Estimates, from a fitted model

Table. ML-estimated indentation hardness [HV].
CeFe2Si2 = 806
Ti0.4Hf0.6C = 2805
Ti0.4Al0.6N = 2446
Er2CF2 = 808
AgPbSe3Sm = 132
AlS3Zr4 = 436
Co0.26Ti0.74Ge = 764
Al2B = 614
B2GdOs3 = 1293
Ti0.5V0.5C = 3349
Ir0.993Pt0.009Os0.01Sb0.989S0.993 = 1323
cubic Bi1.37Pb0.055Sb0.495Pt (#205) = 492
NiSnV2 = 537
CPd = 685
Ge0.1Bi1.27Sb0.55Pt = 464
TaN0.558C0.372 = 2189
Pb0.93Fe0.07P1.93Ti0.07Ta0.01O6 = 413
Mn2.66Rh4.92Fe0.08B2 = 640
CoNiPdV = 314
Sn2.004Si2.004P2.92 = 416
Al0.6Pd2.4Ni2 = 270
CoTe6 = 133
TaSi0.47C0.47 = 973
CoMnV = 716